ML estimates for real and hypothetical materials (not simulated directly):

| crystal | space group | system | method | remark | result |
|---|---|---|---|---|---|
| NaGdSi2N4 | I-4 | - | ML-DFT-r2SCAN | - | E_form -1.28 eV/atom |
| trigonal C2H12MnN10O6 | P3m1, no. 156 | - | ML-r2SCAN+rVV10 | - | bulk elastic modulus 29.2 GPa |
| ML GaTe in contact with Ga(010) | - | - | ML-r2SCAN+rVV10 with HSE06 band edges | this method failed a lab check | electron barrier height 0.66 eV |
| SrSnO3/SrTiO3, strained to LaScO3 (001) | - | - | an ML model of a dielectric-dependent hybrid with spin–orbit coupling | this method failed a lab check | CBO (SrTiO3 relative to SrSnO3) 0.01 eV |
| bilayer V2O5 | - | - | ML-r2SCAN+rVV10 | this method failed a lab check | work of adhesion (W_ad) 0.435 J/m² |
| tetragonal CuZn2NiSe4 | I-42m, no. 121 | - | ML-DFT-r2SCAN | - | bulk elastic modulus 69 GPa |
| Ge0.0625Si0.9375/Ge0.28125Si0.71875, strained to Si0.5Ge0.5 (001) | - | - | ML-HSE06 with spin–orbit coupling | this method failed a lab check | VBO (Si0.9375Ge0.0625 relative to Si0.71875Ge0.28125) -0.10 eV |
| LiCoC4O4 | R3 | - | ML-DFT-r2SCAN | - | mean κ_lat at 300 K with no phonon–isotope scattering (r2SCAN phonon BTE) 1.64 W m-1 K-1 |
| Sm3O3(VO4) | P21/c | temperature: 300 | ML-DFT-r2SCAN | - | mean κ_lat at 300 K with no phonon–isotope scattering (r2SCAN phonon BTE) 2.22 W m-1 K-1 |
| triclinic C32H22As2N4O2 | P-1, no. 2 | - | ML-r2SCAN+rVV10 | - | electron effective mass 6.0 m_0 |
| trigonal ZrW3O8 (0001) surface | P3m1, no. 156 | - | ML-DFT-r2SCAN | - | *HCOO adsorption energy ΔE from r2SCAN -1.81 eV |
| hexagonal BaThN2 | P6_3/mmc, no. 194 | - | ML-DFT-r2SCAN | - | high-frequency dielectric constant 7.93 |